# Predictions of a model fitted to DFT for known or invented materials

compound	symmetry	theory	result
Sc4TiCr3S4O12	P-3m1	ML-r2SCAN+U	elastic shear modulus 54 GPa
YPdCuSi2(116) surface	I-4m2, tetragonal	ML-r2SCAN	ΔE_H* (r2SCAN) -0.46 eV